Machine-learning estimates for known or invented materials (not simulated directly)

Task: estimate the ML-DFT (r2SCAN) result for a V₃Rh gate electrode on amorphous Al₂O₃ (remark: a learned potential made the glass).
Answer: unrelaxed W_sep 2.6 J m-2

Task: estimate the ML model of the study of a defect (r2SCAN, against HSE06's band edges) result for Sb on the O site (Sb_O) in magnesium orthosilicate (Mg₂SiO₄) in Pnma, orthorhombic (remark: further charges may be stable).
Answer: defect formation energy at mid-gap under the most favorable growth conditions 4.9 eV

Task: estimate the ML-r2SCAN, quasi-harmonic to first order result for La₄Ti₃S₁₂ in R3̄, rhombohedral.
Answer: αV/3 at 300 K (r2SCAN) 14 ppm/K

Task: estimate the ML-HSE06+D3 result for a neutral Se vacancy in CaTiGe2Se6 in R3 (Se-rich).
Answer: defect formation energy 1.7 eV

Q: What does ML-DFT (r2SCAN) give for the (001) surface of arsenic pentasulfide (As₂S₅) in P1̄, triclinic?
A: The surface energy is 0.0 J m-2.

Q: What does ML-r2SCAN+rVV10 give for amorphous B53C20Si20O7 at 2.800 g/cm³ (remark: a learned potential made the glass)?
A: The tensile modulus is 305 GPa.

Q: What does ML-DFT (r2SCAN) give for Cu in dilute solid solution in platinum (Pt) in P6₃/mmc, hexagonal?
A: The solution energy relative to the elemental solute is -0.4 eV.

Q: What does ML-r2SCAN+rVV10 give for AgAl₃As₂Te₂ in Pm, monoclinic?
A: The estimated band gap is 0.8 eV.